Estimates, from a fitted model

# ML-estimated polycrystalline bulk modulus [GPa]; ML-estimated enthalpy of formation [eV atom⁻¹]; ML-estimated Debye temperature [kelvin]; ML-estimated coefficient of thermal expansion [10⁻⁶/K]; ML-estimated Young's modulus [GPa]
copper platinum telluride CuPtTe2: 56, -0.24, 188, 12.4, 60
Ca1 Ge4 Ni3 O12: 193, -1.9, 607, 9.1, 229
Sb12 Se1: 39.6, -0.04, 190, 14.6, 53
Li0.72Ni0.28O: 103, -1.6, 615, 17.5, 163
barium zinc rhodium oxide Ba2ZnRhO6: 128, -2.0, 330, 13.1, 113
Y2TeO2: 88, -3.3, 323, 13.8, 108
Ti3Mg0.77Al0.33C1.8: 141, -0.71, 657, 8.8, 237
magnesium iron oxide Mg0.13Fe0.87O: 159, -1.7, 491, 11.4, 150
Mg3In3P3As2: 58, -0.50, 279, 10.3, 73
Al1 Cs1 Ge1 O4: 46.1, -2.6, 331, 11.3, 67
calcium cobalt oxide CaCoO2 (R-3m): 115, -2.3, 457, 13.1, 150
Pr0.1La0.9C0.99: 72, -0.41, 271, 8.7, 86
NaSrFeCl6: 23.4, -1.9, 207, 22.4, 23.8
Be4 Ge2 H2 O9: 78, -2.4, 627, 7.9, 149
zinc cobalt titanium oxide Zn1.728Co0.192Ti1.04O4: 169, -2.4, 514, 10.4, 172
Fdd2 Na2Fe2H8C4Cl2O13: 37.5, -1.3, 374, 18.0, 44.2
C3 Co2 Si4: 191, -0.14, 708, 7.0, 297
Ru2Bi: 172, 0.22, 221, 10.6, 144
HfPbBr6: 14.9, -1.4, 116, 25.3, 18.8
lanthanum manganese sulfide LaMn2S5: 57, -1.4, 301, 14.2, 78
strontium cerium cobalt silicide Sr6CeCo2Si5: 50, -0.55, 276, 13.8, 73
zinc metagermanate: 195, -1.9, 491, 8.2, 176
dysprosium platinum boride DyPt3B: 190, -0.9, 275, 8.8, 201
rubidium silicide Rb24Si136: 81, -0.08, 446, 9.0, 125